At the ML-HSE06 with spin–orbit coupling level, In0.8125Ga0.1875As/Si0.875Sn0.125 on InP(001) shows a predicted Eg(second layer) of 0.42 eV. At the ML-HSE06 with spin–orbit coupling level, an Al0.75Ga0.25As0.3125Sb0.6875/InAs1−xSbx (x = 0.125) heterostructure, strained to InAs (110) shows a predicted Eg(second layer) of 0.14 eV. According to ML-HSE06 with spin–orbit coupling, a ZnS1−xTex (x = 0.9375)/MgTe heterostructure, strained to CdS (001) has a predicted Eg(second layer) of 2.0 eV. At the ML-HSE06 with spin–orbit coupling level, AlAs/Al0.25Ga0.75P on GaP(110) shows a predicted Eg(second layer) of 2.2 eV.